Rough figures, taken from calculations and perturbed at random

We ran approximate DFT-r2SCAN on V_N-mediated As_N diffusion in WC-type tantalum nitride and found that its migration barrier (within the (0 0 1) plane) is 5.59 eV.
We ran approximate DFT-HSE06 on B interstitial migration in zircon-type ZrSiO₄ (q=+3) and found that its migration barrier (along [0 0 1]) is 0.26 eV.
We ran approximate DFT-r2SCAN on H interstitial migration in zinc-blende boron arsenide (q=+1) and found that its migration barrier (in all three dimensions) is 0.48 eV.
When Mo interstitial migration in fluorite-type calcium fluoride (q=+2) is calculated with approximate DFT-r2SCAN (remark: r2SCAN's barrier changed by -0.50 eV from the smaller supercell to the larger, so it may not be converged in the cell's size; The program warned of excitonic_instability at the lowest form or on the highest hop, so an electronic state may not be the lowest; At the highest saddle the closed shell isn't the lowest electronic state; If the spin changes on the way, to 2 unpaired electrons, the barrier in r2SCAN in the smaller cell could be as low as 3.77 eV; If the spin changes on the way, to 4 unpaired electrons, the barrier in r2SCAN could be as low as 2.74 eV; If the spin changes on the way, to 4 unpaired electrons, the barrier in HSE06 could be as low as 2.74 eV), the migration barrier (in all three dimensions) is 4.57 eV.
We ran approximate DFT-r2SCAN on O interstitial migration in zinc-blende ZnS (q=-2) and found that its migration barrier (in all three dimensions) is 1.72 eV.
When O interstitial migration in wurtzite aluminum nitride (q=0) is calculated with approximate DFT-r2SCAN, the migration barrier (in all three dimensions) is 1.48 eV.
We ran approximate DFT-r2SCAN on Sb migration by the interstitial mechanism in ZrO2 in P21/c (monoclinic, charge -1) and found that its migration barrier (within the (1 0 0) plane) is 2.02 eV.
We ran approximate DFT-r2SCAN on In interstitial migration in rock-salt magnesium oxide (q=+1) and found that its migration barrier (in all three dimensions) is 1.3 eV.